* PrClF2 (Pnma): ML-r²SCAN+rVV10 CBM effective mass 2.49 m0
* Al$_2$NiCl$_8$ (C2/c): ML-r²SCAN+rVV10 CBM effective mass 36 m0
* Ta$_2$Zr$_2$Ca$_3$O$_{12}$ (P-1): ML-r2SCAN meta-GGA CBM effective mass 1.00 m0
* C10H6N2O4S2 (P21/c): ML-r²SCAN+rVV10 CBM effective mass 4.7 m0
* CuSc3O5 (P21/m): ML-r2SCAN meta-GGA CBM effective mass 1.49 m0
* HfAg$_2$SiO$_5$ (P2$_1$/c): ML-r²SCAN+rVV10 CBM effective mass 0.47 m0
* KIn5S8 (Cm): ML-r²SCAN+rVV10 CBM effective mass 0.229 m0
* VRbCs$_2$Te$_3$Se (Pmn2$_1$): ML-r²SCAN+rVV10 CBM effective mass 2.57 m0
* GaAlAs2S8 (P222): ML-r²SCAN+rVV10 CBM effective mass 2.75 m0
* ZnTi$_2$O$_{10}$P$_2$ (Fdd2): ML-r2SCAN meta-GGA CBM effective mass 7.9 m0
* LiCa$_2$SbTe$_4$ (P2/m): ML-r²SCAN+rVV10 CBM effective mass 0.273 m0
* C$_2$H$_6$N$_2$O$_2$ (P2$_1$/c): ML-r²SCAN+rVV10 CBM effective mass 3.0 m0